Learned estimates of DFT results for known or invented materials (not simulated directly)

With ML-r2SCAN, we obtain for tetragonal Ti₂Pd₅Cu₄Pb [P4/mmm] an E(lowest non-FM order) − E(FM) of -1 meV per magnetic atom.
Calculations on Sr2VO4 [Cmce] with ML-r2SCAN yield an E(lowest non-FM order) − E(FM) of -9 meV per magnetic atom.